Estimates from a network trained on simulations for materials that may not exist.

formula & symmetry & functional & result \\
\hline
Pd4Pt3Sr2Sb & No. 115 & ML-r²SCAN & cohesion energy calculated with SO coupling 4.35 eV atom⁻¹ \\
Al5InZn & No. 123 & ML-r²SCAN & density 4.09 g/cm^3 \\